Values estimated by a neural network for known or invented materials (not first-principles results):

Formula & Space group & System & Theory & Remark & Result \\
\hline
sodium tetratitanate & P-3c1 & - & ML-DFT-HSE06 & - & static dielectric constant 23.1 \\
La3P2S & P-3m1 & - & ML-r²SCAN+rVV10 & - & bulk modulus 80 GPa \\
K0.5Ag0.5Ta0.5Nb0.5O3/CaHfO3 grown on LaGaO3(001) & - & - & an ML model of a dielectric-dependent hybrid + SOC & this method failed a lab check & electron barrier from the first layer into the second 3.12 eV \\
ScBr3 & P63/mmc & - & ML-DFT-HSE06 & - & predicted band gap 3.23 eV \\
LaLuYO3(OH)Se & R-3m & - & ML-DFT-r2SCAN & - & shear modulus 53 GPa \\
BiAg2Cr7Tl14Cl34 & I4/mmm & - & ML-DFT-r2SCAN & - & shear modulus 11.6 GPa \\
Al3OF7 & Pmn2_1 & N substituting for O & ML-r²SCAN with HSE06 band edges & further charges may be stable & transition level above valence band (+1/0) 1.68 eV \\
Hg3CdSc2Te7 & I-42m & - & ML-r²SCAN+rVV10 & - & hole mass 0.73 m_e \\